# Properties predicted by machine learning for materials that may not exist (not calculations)

We ran ML-r2SCAN+rVV10 on a-(GeO2)0.407(ZrO2)0.294(B2O3)0.13(SiO2)0.169 (remark: a learned potential made the glass) and found that its mass per unit volume is 3.63 g cm⁻³. When a-(SiO2)0.693(Na2O)0.136(TiO2)0.17 is calculated with ML-r2SCAN+rVV10 (remark: a learned potential made the glass), the mass per unit volume is 2.49 g cm⁻³. When a-(SiO2)0.658(Al2O3)0.242(B2O3)0.067(P2O5)0.034 is calculated with ML-r2SCAN+rVV10 (remark: a learned potential made the glass), the mass per unit volume is 2.38 g cm⁻³. When a-Ta0.79Sr0.12Y0.09O2.04N0.13 is calculated with ML-r2SCAN+rVV10 (remark: a learned potential made the glass), the mass per unit volume is 7.37 g cm⁻³. When amorphous B38Mo19Si38P5 is calculated with ML-r2SCAN (remark: a learned potential made the glass), the mass per unit volume is 5.16 g cm⁻³. When Fe75Ta5B20 metallic glass (at.%) is calculated with ML-r2SCAN (remark: a learned potential made the glass), the mass per unit volume is 8.15 g cm⁻³. We ran ML-r2SCAN+rVV10 on a-(ZnO)0.788(P2O5)0.212 (remark: a learned potential made the glass) and found that its mass per unit volume is 4.20 g cm⁻³. We ran ML-r2SCAN+rVV10 on a-Ti0.68Al0.17Zr0.15O0.86N0.7 (remark: a learned potential made the glass) and found that its mass per unit volume is 4.28 g cm⁻³.